formula  space group  system  theory  remark  result
Ba6OSe2F6  P-31m  La substituting for Ba  ML-r2SCAN with HSE06 band edges  further charges may be stable  transition level ε(0/+1) measured from the VBM 3.5 eV
amorphous Al52Si48 oxynitride with 40% N  -  -  ML-DFT-r2SCAN  a learned potential made the glass  predicted band gap including tail states 3.4 eV
HgAg2SiSe3S  Cm  Sc interstitial  an ML model of the study of a defect (r2SCAN+rVV10, against HSE06's band edges)  further charges may be stable  defect formation energy at mid-gap under the most favorable growth conditions 2.4 eV
Zn0.1875Cd0.8125Se/CdS0.75Te0.25 heterostructure on a (001) InP substrate  -  -  ML-HSE06 + spin-orbit coupling  this method failed a lab check  VBO (Zn0.1875Cd0.8125Se relative to CdS0.75Te0.25) -0.1 eV
Hf2LiNa5KP11  Pc  P monovacancy  ML-r2SCAN with HSE06 band edges  further charges may be stable  transition level ε(-1/0) measured from the VBM 1.6 eV
(1 2 1) Ti3P-type Ta3Ge surface  -  -  ML-DFT-r2SCAN  -  workfunction 4.0 eV
bilayer Mn2NiTe4  -  -  ML-r2SCAN+rVV10  this method failed a lab check  work of separation W_sep 0.50 J m-2
(1 0 1) Ga2In3AlSe9 surface  I-4  -  ML-r2SCAN+rVV10  -  IP 6.0 eV